Machine-learning estimates, not calculations

estimated HSE06 gives one Re atom in place of a host W atom adjacent to a single Mg atom replacing W in bulk 2H-WS2 (remark: shallow levels aren't counted) a ε(-1/-2) measured down from the conduction band edge of 0.9 eV.
ML-HSE06 predicts that the first-neighbour pair formed by interstitial Li and Ge on the Si sublattice in quartz (SiO2) (P3221) (remark: shallow levels aren't counted) has a charge transition level (+1/-1) below the conduction band minimum of 2.33 eV.
ML-estimated HSE06 gives a C_O substitution next to W in place of one Be atom in wurtzite BeO (P63mc) (remark: shallow levels aren't counted) a charge transition level (-2/-3) below the conduction band minimum of 0.3 eV.
ML-predicted HSE06 gives a complex of potassium replacing a gallium atom and a Ni_i interstitial in β-Ga2O3 (remark: shallow levels aren't counted) a ε(+2/+1) measured down from the conduction band edge of 3.54 eV.
surrogate HSE06 predicts that the nearest-neighbour pair of Y on the Ga sublattice and Cd at a site normally held by Ga in zinc-blende GaAs (remark: shallow levels aren't counted) has a 0/-1 level below the conduction band minimum of 1.27 eV.
surrogate HSE06 predicts that a single Cr interstitial in the first coordination shell of Ge at a site normally held by Sn in litharge-type SnO (remark: shallow levels aren't counted) has a transition level below conduction band (+3/+2) of 0.46 eV.
estimated HSE06 predicts that the Mg-on-Sc substitution immediately neighbouring the V_Sc defect in bixbyite Sc2O3 (remark: shallow levels aren't counted) has a transition level below conduction band (0/-1) of 4.22 eV.
estimated HSE06 gives a Be atom occupying a C site paired with a Mn interstitial in diamond (remark: shallow levels aren't counted) a ε(0/-1) measured down from the conduction band edge of 2.07 eV.